A fitted model's guesses for possibly hypothetical materials (not first-principles results).

Sr2OBr2 (Ibam), (100) surface, from the bulk band edges
functional: ML-hybrid DFT (HSE06)
E$_{vac}$ − E$_{VBM}$: 6.0 eV

Sr$_2$FeTaO$_6$ (Fm-3m), (110) face, from the bulk band edges
functional: ML-r2SCAN+U
E$_{vac}$ − E$_{VBM}$: 6.7 eV

CS$_2$O$_3$F$_2$ (P3$_1$21), (10-10) face, from the bulk band edges
functional: ML-r2SCAN+rVV10
E$_{vac}$ − E$_{VBM}$: 7.5 eV

BaS$_{10}$O$_{20}$ (P-1), (01-1) face, from the bulk band edges
functional: ML-r2SCAN+U
E$_{vac}$ − E$_{VBM}$: 7.1 eV

C$_{30}$H$_{30}$Er$_2$N$_2$O$_{16}$ (P-1), (1-10) face, from the bulk band edges
functional: ML-r2SCAN+rVV10
remark: 4f levels left out
E$_{vac}$ − E$_{VBM}$: 6.3 eV

CuSc$_2$O$_3$(TeO$_3$) (Pca2$_1$), (100) face, from the bulk band edges
functional: ML-hybrid DFT (HSE06)
E$_{vac}$ − E$_{VBM}$: 6.5 eV

SnSe$_2$ (Pca2$_1$), (110) face, from the bulk band edges
functional: ML-r2SCAN+rVV10
E$_{vac}$ − E$_{VBM}$: 6.0 eV

Ca$_5$Ti$_2$N$_6$ (C2/m), (110) face, from the bulk band edges
functional: ML-hybrid DFT (HSE06)
E$_{vac}$ − E$_{VBM}$: 3.1 eV

Zn$_4$NiO$_5$ (R3m), (11-20) face, from the bulk band edges
functional: ML-r2SCAN+U
E$_{vac}$ − E$_{VBM}$: 5.7 eV

Rb2RhS2 (Immm), (010) surface, from the bulk band edges
functional: ML-DFT (r2SCAN)
E$_{vac}$ − E$_{VBM}$: 3.5 eV

CaHg$_2$Te$_3$ (Cmc2$_1$), (310) face, from the bulk band edges
functional: ML-hybrid DFT (HSE06)
E$_{vac}$ − E$_{VBM}$: 5.6 eV

Ca$_2$SrO$_3$ (P-3m1), (10-12) face, from the bulk band edges
functional: ML-DFT (r2SCAN)
E$_{vac}$ − E$_{VBM}$: 4.2 eV

CsScHf$_7$O$_{16}$ (P1), (11-3) face, from the bulk band edges
functional: ML-hybrid DFT (HSE06)
E$_{vac}$ − E$_{VBM}$: 7.4 eV

GdTaO$_4$ (C2/c), (010) face, from the bulk band edges
functional: ML-DFT (r2SCAN)
E$_{vac}$ − E$_{VBM}$: 7.7 eV

Al$_6$Ge$_4$O$_{15}$ (R3), (10-14) face, from the bulk band edges
functional: ML-DFT (r2SCAN)
E$_{vac}$ − E$_{VBM}$: 7.0 eV

KGdW$_2$O$_8$ (C2/m), (010) face, from the bulk band edges
functional: ML-hybrid DFT (HSE06)
E$_{vac}$ − E$_{VBM}$: 6.3 eV

Zr$_2$Pd$_2$InBi (I-42d), (001) face, from the bulk band edges
functional: ML-DFT (r2SCAN)
E$_{vac}$ − E$_{VBM}$: 4.2 eV

SrSc$_2$(P$_2$O$_7$)$_2$ (P-1), (010) face, from the bulk band edges
functional: ML-hybrid DFT (HSE06)
E$_{vac}$ − E$_{VBM}$: 8.7 eV

Tm$_3$Ag$_3$Sb$_4$ (I-43d), (100) face, from the bulk band edges
functional: ML-r2SCAN+rVV10
remark: 4f levels left out
E$_{vac}$ − E$_{VBM}$: 4.5 eV

Ag3CuO2 (R-3m), (11-20) surface, from the bulk band edges
functional: ML-DFT (r2SCAN)
E$_{vac}$ − E$_{VBM}$: 4.7 eV

CaY2Te2Se2 (P2/m), (111) surface, from the bulk band edges
functional: ML-r2SCAN+rVV10
E$_{vac}$ − E$_{VBM}$: 5.2 eV

CuMg$_2$BS$_4$ (Pmn2$_1$), (110) face, from the bulk band edges
functional: ML-DFT (r2SCAN)
E$_{vac}$ − E$_{VBM}$: 5.4 eV

ZnP2 (Pna21), (110) surface, from the bulk band edges
functional: ML-DFT (r2SCAN)
E$_{vac}$ − E$_{VBM}$: 5.1 eV

TlZnO(PO4) (C2/c), (100) surface, from the bulk band edges
functional: ML-hybrid DFT (HSE06)
E$_{vac}$ − E$_{VBM}$: 7.9 eV

Bi$_{12}$ZrO$_{20}$ sillenite, (210) face, from the bulk band edges
functional: ML-DFT (r2SCAN)
E$_{vac}$ − E$_{VBM}$: 5.5 eV

SrLuMgSbO$_6$ (Cmmm), (131) face, from the bulk band edges
functional: ML-DFT (r2SCAN)
E$_{vac}$ − E$_{VBM}$: 6.7 eV

In$_2$SiTe (I-42d), (100) face, from the bulk band edges
functional: ML-hybrid DFT (HSE06)
E$_{vac}$ − E$_{VBM}$: 5.0 eV

Sr$_9$PtSe$_3$S$_8$ (P-3m1), (10-10) face, from the bulk band edges
functional: ML-r2SCAN+rVV10
E$_{vac}$ − E$_{VBM}$: 3.8 eV

MgAl2VO6 (P1), (111) surface, from the bulk band edges
functional: ML-hybrid DFT (HSE06)
E$_{vac}$ − E$_{VBM}$: 7.2 eV

BiGeSbO6 (P-31c), (10-12) surface, from the bulk band edges
functional: ML-DFT (r2SCAN)
E$_{vac}$ − E$_{VBM}$: 7.0 eV

Si$_{18}$H$_{16}$CdN$_{14}$O$_2$ (P-1), (01-1) face, from the bulk band edges
functional: ML-r2SCAN+rVV10
E$_{vac}$ − E$_{VBM}$: 5.2 eV

Ca$_2$Ta$_2$Ge$_2$O$_{11}$ (P1), (11-1) face, from the bulk band edges
functional: ML-hybrid DFT (HSE06)
E$_{vac}$ − E$_{VBM}$: 8.3 eV